Output of a DFT surrogate for known or invented materials (not calculations).

ML-r²SCAN run on amorphous Sc59Fe41 oxide (remark: a learned potential made the glass) finished: static dielectric constant = 19
ML-r²SCAN+rVV10 with HSE06 band edges run on HfSe2 (hafnium diselenide) in P-3m1, Hf interstitial (Hf(i)) (remark: further charges may be stable) finished: transition level above valence band (+1/0) = 1.1 eV
ML-HSE run on cesium thallium copper bromide (CsTlCu4Br6) in R-3m finished: electronic permittivity = 3.6
ML-HSE06, on the structure from r²SCAN+rVV10 run on Na4PdI6 in P4/mnc finished: electronic permittivity in HSE06 = 4.2
ML-r²SCAN run on Bi2S2O9 in Pbcn, neutral Bi monovacancy (V(Bi)), Bi-rich finished: formation energy = 7.8 eV
ML-r²SCAN run on In solute in Ag at 700 K finished: free energy of segregation to grain boundaries = -0.1 eV
ML-r²SCAN run on a-SiO2/a-HfO2 interface with Tb–In oxide interlayer (cation ratio 75:25) (remark: a learned potential made the glass; this method failed a lab check; the HfO2 is largely crystalline) finished: threshold shift = -0.34 V
ML-r²SCAN run on titanium vanadium nitride (TiVN3) in P6_3/mmc, (0001) slab finished: surface energy = 0.9 J/m2
ML-r²SCAN run on Ba3Mg7Zn4 in Cm, (20-1) surface finished: surface energy = 0.6 J/m2
ML-r²SCAN run on Pt4SeS3F16 in Ima2 finished: electron effective mass = 4 m_e
ML-HSE run on Mg8PtSn15O56 in P1 finished: predicted band gap = 2.7 eV
ML-r²SCAN with HSE06 band edges run on magnesium calcium sulfide (MgCa2S3) in P1, S monovacancy (V(S)) (remark: further charges may be stable) finished: transition level above valence band (+1/0) = 2.7 eV
ML-r²SCAN run on Mo4Ag3Co3SeS13 in Pmm2, at 300 K finished: isotopically pure lattice thermal conductivity = 4 W/(m K)
ML-r²SCAN run on non-crystalline Zn30.4Ga7.6Hf6.7O55.3 (remark: a learned potential made the glass) finished: static dielectric constant = 14
ML-r²SCAN run on strontium yttrium thallium sulfide (SrYTlS3) in C2/m finished: hole mass = 0.5 m_e
ML-r²SCAN run on ordered Rb0.25Na0.75SbF4 in Cm finished: static dielectric constant = 9
ML-r²SCAN run on intermetallic La8Cd2Zn in C2/m finished: bulk modulus = 33 GPa
an ML model of a learned potential run on non-crystalline gallium-germanium-silicon-sulfur (44 at.% Ga, 18 at.% Ge, 5 at.% Si and 33 at.% S) finished: density = 4.0 g/cm³
an ML model of a learned potential run on non-crystalline germanium-silicon-tellurium-selenium (22 at.% Ge, 11 at.% Si, 54 at.% Te and 13 at.% Se) finished: density = 4.7 g/cm³
ML-r²SCAN run on palladium nickel telluride (PdNi5Te8) in F-43m finished: predicted band gap = 0.0 eV
ML-r²SCAN run on intermetallic Y4Ru3Pt (100) surface in Pmmm finished: surface energy = 1.7 J/m2
ML-r²SCAN run on Ni14LaSrAs6P12 in I4/mmm finished: shear modulus = 55 GPa
ML-HSE run on Sm(HCO2)3 (samarium formate) in P-1 finished: electronic permittivity = 2.7
ML-r²SCAN run on hafnium tantalum oxide (HfTa2O7) in C2/m, (40-1) slab finished: surface energy = 0.9 J/m2